Estimates, from a fitted model

Table. ML-estimated band gap [eV].
CsBa0.3Cd0.7InTe3: 1.8
Pb2Bi2Te2S2.82Se0.18: 0.44
Dy0.8Ca0.2MnO3: 1.5
Cr0.15O2Ru0.85: 0.42
RbVS2O9 (No. 19): 2.2
In0.38B0.62N: 3.1
CNBr0.95Cl0.05 (No. 166): 6.0
ordered Hf0.5Ti0.5Se2: 0.31
Na2SeBr6: 2.2
B4PbS7: 2.8
SrAg2GeSe4: 1.4
CsLaGeSe4: 2.5
H2PbC2N2Cl2O2: 4.1
Rb5OsO6: 1.1
Al2SiSe: 1.8
ZnLiNbSc2O7: 4.2